ML-HSE06+SOC gives InxGa1−xAs (x = 0.25)/Si0.65625Ge0.28125Sn0.0625 grown on Cd0.125Mg0.875Se(110) (remark: this method failed a lab check) a barrier height for holes going from In0.25Ga0.75As to Si0.65625Ge0.28125Sn0.0625 of -0.23 eV. ML-HSE06+SOC predicts that In0.4375Al0.375Ga0.1875As/In0.1875Ga0.8125As0.625Sb0.375 grown on In0.8125Al0.1875P(001) (remark: this method failed a lab check) has a barrier height for holes going from In0.4375Al0.375Ga0.1875As to In0.1875Ga0.8125As0.625Sb0.375 of -0.63 eV.